Q: What does ML-r2SCAN+U give for Nd2Pa2Fe6NiO20 (P1)?
A: The energy offset of the next same-spin conduction band is 0.2 eV.

Q: What does ML-r2SCAN+U give for MnIF (P4_12_12)?
A: The energy offset of the next same-spin conduction band is 0.2 eV.

Q: What does ML-r2SCAN+U give for IrFe7O12 (R3)?
A: The energy offset of the next same-spin conduction band is 0.0 eV.

Q: What does ML-r2SCAN+U give for CuFe2N4O14 (P2_1/c)?
A: The energy offset of the next same-spin conduction band is 0.0 eV.